# Learned estimates of DFT results (not calculations)

[ML-r2SCAN+rVV10] BaSrCaSnTe4 (space group P2), at 300 K: phonon thermal conductivity of the isotopically pure crystal = 1.42 W/(m K)
[ML-r2SCAN] Al2Tl3In4Ga3As12 (space group P-421m): isotopically pure average lattice thermal conductivity at 300 K (r2SCAN, BTE) = 5.3 W/(m K)
[ML-r2SCAN] Ti3N4 (space group Pnma), at 300 K: phonon thermal conductivity of the isotopically pure crystal = 4.4 W/(m K)
[ML-r2SCAN] ZnSiSb2 (space group I-42d): isotopically pure average lattice thermal conductivity at 300 K (r2SCAN, BTE) = 22.3 W/(m K)
[ML-r2SCAN+rVV10] Lu2PoS2 (space group Immm), temperature: 300: isotopically pure average lattice thermal conductivity at 300 K (r2SCAN, BTE) = 4.4 W/(m K)
[ML-r2SCAN] Ra3Sc(BO3)3 (space group R-3), at 300 K: phonon thermal conductivity of the isotopically pure crystal = 1.94 W/(m K)
[ML-r2SCAN+U+rVV10] CsCdCrCl6 (space group P-4), at 300 K: phonon thermal conductivity of the isotopically pure crystal = 0.65 W/(m K)
[ML-r2SCAN+U] Fr2BiF6 (space group P-3m1), at 300 K: phonon thermal conductivity of the isotopically pure crystal = 0.61 W/(m K)
[ML-r2SCAN] GeO(SeO4) (space group C2/c), temperature: 300: isotopically pure average lattice thermal conductivity at 300 K (r2SCAN, BTE) = 6.4 W/(m K)
[ML-r2SCAN] CaLaAuSe3 (space group Cmcm), at 300 K: phonon thermal conductivity of the isotopically pure crystal = 0.75 W/(m K)
[ML-r2SCAN] Na2Mg2Si5O13 (space group P21/c): isotopically pure average lattice thermal conductivity at 300 K (r2SCAN, BTE) = 2.43 W/(m K)
[ML-r2SCAN] CaSnF (space group R-3m), at 300 K: phonon thermal conductivity of the isotopically pure crystal = 1.98 W/(m K)
[ML-r2SCAN+U] Sr3ZnNiO6 (space group R-3c), at 300 K: phonon thermal conductivity of the isotopically pure crystal = 4.3 W/(m K)
[ML-r2SCAN+rVV10] SrCdZnSb2 (space group Pnma), temperature: 300: isotopically pure average lattice thermal conductivity at 300 K (r2SCAN, BTE) = 0.82 W/(m K)
[ML-r2SCAN+rVV10] SrBi2O4 (space group C2/m): isotopically pure average lattice thermal conductivity at 300 K (r2SCAN, BTE) = 3.15 W/(m K)
[ML-r2SCAN] YHS (space group P63mc): isotopically pure average lattice thermal conductivity at 300 K (r2SCAN, BTE) = 19.2 W/(m K)